# A fitted model's guesses for real and hypothetical materials (not simulated directly)

[ML-r2SCAN+rVV10] calcium magnesium tin sulfide (CaMgSnS4) [Pmc2_1], neutral tin vacancy, Sn-rich: formation energy E_f = 3.95 eV
[ML-DFT (r2SCAN)] Sr3PrH9 [Cm], neutral Pr vacancy, Pr-rich: formation energy E_f = 5.42 eV
[ML-DFT (r2SCAN)] vanadium molybdenum nitride (V2MoN3) [P-6m2], neutral nitrogen vacancy, N-rich: formation energy E_f = 2.00 eV
[ML-DFT (r2SCAN)] yttrium carbodiimide (Y2(CN2)3) [C2/m], neutral nitrogen vacancy, N-rich: formation energy E_f = 3.09 eV
[ML-DFT (r2SCAN)] lanthanum zinc manganese selenide (La2ZnMnSe5) [Cmc2_1], neutral manganese vacancy, Mn-rich: formation energy E_f = 2.32 eV
[ML-DFT (r2SCAN)] barium sodium titanium fluoride (BaNaTi2F11) [I4_1/a], neutral fluorine vacancy, F-rich: formation energy E_f = 5.06 eV
[ML-DFT (r2SCAN)] Sc2SeTe2 [Cc], neutral Te vacancy, Te-rich: formation energy E_f = 3.01 eV
[ML-DFT (r2SCAN)] Na3SrTa2TiNb [F-43m], neutral niobium vacancy, Nb-rich: formation energy E_f = 1.54 eV
[ML-DFT (r2SCAN)] ordered Sr0.25Ca0.75Ni2 [R3m], neutral strontium vacancy, Sr-rich: formation energy E_f = 1.14 eV
[ML-r2SCAN+rVV10] Y4SiSbSe2 [P2/m], neutral Sb vacancy, Sb-rich: formation energy E_f = 3.85 eV
[ML-DFT (r2SCAN)] neodymium yttrium chromium oxide (Nd4Y2CrO12) [P2_1], neutral chromium vacancy, Cr-rich: formation energy E_f = 10.96 eV
[ML-DFT-PBEsol] TiTaCAs [P-6m2], neutral carbon vacancy, C-rich: formation energy E_f = 2.57 eV
[ML-DFT (r2SCAN)] V6RhCu [Pm-3], neutral V vacancy, V-rich: formation energy E_f = 2.79 eV
[ML-DFT (r2SCAN)] La4GeN2 [Cmcm], neutral N vacancy, N-rich: formation energy E_f = 3.42 eV
[ML-DFT (r2SCAN)] tantalum zinc iron nitride (Ta6Zn5Fe9N5) [Pm-3m], neutral nitrogen vacancy, N-rich: formation energy E_f = 1.93 eV
[ML-r2SCAN+rVV10] ordered ScGaSe1.5S1.5 [P3c1], neutral sulfur vacancy, S-rich: formation energy E_f = 2.89 eV